Surrogate-model predictions

- SrTiO3, interstitially diffusing As, q = +3, tetragonal: ML-predicted HSE06 migration barrier 1.15 eV
- bulk hexagonal BN, V_B-Mn_i pair: estimated HSE06 binding energy (positive if they attract) (Fermi level at the valence band's top) 4.28 eV
- wurtzite GaN in P63mc, nearest-neighbor pair of a Na_Ga substitution and a Ge atom occupying a Ga site: ML-HSE06 binding energy at E_F = mid-gap 1.02 eV
- bulk 2H-MoS2, nearest-neighbor pair of substitutional Zn on the Mo sublattice and a F atom occupying a S site: estimated HSE06 binding energy, neutral complex from neutral partners 1.76 eV
- corundum (Al2O3), Ca_Al-Fe_Al pair: ML-HSE06 pair binding energy (Ca_Al(-1) + Fe_Al(-1) → Ca_Al–Fe_Al(-2)) -0.31 eV
- bixbyite In2O3 in Ia-3, complex of molybdenum in place of one indium atom and a silicon atom occupying an indium site: estimated HSE06 (remark: shallow levels aren't counted) ε(+3/+2) measured down from the conduction band edge 0.32 eV
- monoclinic ZrO2, nearest-neighbor pair of Ca replacing a Zr atom and substitutional B on the Zr sublattice: estimated HSE06 (remark: shallow levels aren't counted) ε(0/-1) referenced to the valence band edge 1.01 eV
- diamond cubic Si in Fd-3m, interstitial N atom adjacent to the Zn-on-Si substitution: surrogate HSE06 binding energy (positive if they attract) (Zn_Si(-1) + N_i(+1) → Zn_Si–N_i(0)) 1.55 eV
- rhombohedral LaAlO3 in R-3c, Zr on La's site next to a vacancy of Al: estimated HSE06 (remark: shallow levels aren't counted) -2/-3 thermodynamic level (from VBM) 5.22 eV
- m-HfO2, nearest-neighbor pair of Se replacing an O atom and Hf at an O site: surrogate HSE06 binding energy (positive if they attract) (between neutral defects) 1.2 eV
- MgO in Fm-3m, Zr on Mg's site next to interstitial Co: surrogate HSE06 binding energy (attraction positive) for Zr_Mg(+2) + Co_i(+3) → Zr_Mg–Co_i(+5) -2.34 eV
- cubic Y2O3 in Ia-3, interstitial Cu beside substitutional Ti on the Y sublattice: estimated HSE06 (remark: shallow levels aren't counted) thermodynamic charge transition level (0/-1) from the valence band 5 eV
- α-quartz SiO2, interstitial O atom with one C atom in place of a host O atom as its nearest neighbour: estimated HSE06 pair binding energy at total charge +1 5.59 eV
- wurtzite AlN in P63mc, one Sn atom in place of a host Al atom as a nearest neighbour of Zr at a site normally held by Al: estimated HSE06 (remark: shallow levels aren't counted) 0/-1 thermodynamic level (from VBM) 4.63 eV
- zinc-blende ZnS in F-43m, F interstitial in the first coordination shell of the Mn-on-Zn substitution: ML-predicted HSE06 energy released by the reaction Mn_Zn(-1) + F_i(-1) → Mn_Zn–F_i(-2) -0.3 eV
- Hf0.5Zr0.5O2 in hafnia's polar orthorhombic form, with Hf and Zr in alternate (001) planes, substitutional N on the O site as a nearest neighbour of the Cr_i defect: estimated HSE06 neutral-state association energy 2.56 eV
- zinc-blende GaSb, Ca on Ga's site next to O on Sb's site: ML-predicted HSE06 complex binding energy with E_F at mid-gap 1.43 eV
- zinc-blende GaAs in F-43m, Al_Ga-O_i pair: ML-predicted HSE06 binding energy of the 0 complex 0.31 eV
- 3C-SiC, first-neighbour pair formed by substitutional Mn on the Si site and Cl on the C sublattice: ML-predicted HSE06 (remark: shallow levels aren't counted) +3/+2 level relative to the VBM 0.13 eV
- hexagonal La2O3, Re on La's site next to interstitial C: ML-estimated HSE06 (remark: shallow levels aren't counted) thermodynamic +2/+1 level above the valence band 3.04 eV
- InGaZnO4 in P2/m, Li on Zn's site next to Re on Zn's site, an ordered alloy: surrogate HSE06 energy released by the reaction Li_Zn(-1) + Re_Zn(+4) → Li_Zn–Re_Zn(+3) 1.46 eV
- Si3N4 in P63/m, interstitially diffusing Hf in the +1 charge state, β-phase: ML-predicted r2SCAN migration enthalpy 1.03 eV
- zinc-blende CdTe in F-43m, P on Cd's site next to interstitial N: estimated HSE06 (remark: shallow levels aren't counted) ε(+1/0) referenced to the valence band edge 0.33 eV
- bixbyite Sc2O3, substitutional Ca on the Sc sublattice next to interstitial Fe: surrogate HSE06 reaction energy gain for Ca_Sc(-1) + Fe_i(+3) → Ca_Sc–Fe_i(+2) 1.12 eV
- β-Ga2O3, extra Cr atom between lattice sites next to Y occupying one Ga site: ML-predicted HSE06 binding energy (positive if they attract) (between neutral defects) 0.19 eV
- 2H-WSe2 in P63/mmc, Mo substituting for W beside Al replacing a W atom: ML-estimated HSE06 (remark: shallow levels aren't counted) 0/-1 level relative to the VBM 0.24 eV
- zinc-blende GaP, substitutional La on the Ga site adjacent to Ni at an interstitial site: surrogate HSE06 complex binding energy, La_Ga(0) + Ni_i(+2) → La_Ga–Ni_i(+2) 0.23 eV
- sinoite (Si2N2O), Li_i-Li_i complex: ML-HSE06 association energy for Li_i(-1) + Li_i(-1) → Li_i–Li_i(-2) -0.19 eV
- SiGe, ordered as zinc blende (the real alloy is random), As_Ge substitutional defect adjacent to interstitial Cr: surrogate HSE06 neutral binding energy 0.33 eV
- zinc-blende ZnSe, -1 state of P_Se with a neighbouring V_Se: ML-estimated r2SCAN hopping barrier for long-range diffusion 2.27 eV
- zinc-blende ZnTe, Sb interstitial [-1]: ML-predicted r2SCAN kinetic barrier to long-range diffusion 0.71 eV
- germanium, In on Ge's site next to Te on Ge's site: surrogate HSE06 association energy for In_Ge(-1) + Te_Ge(+2) → In_Ge–Te_Ge(+1) 0.89 eV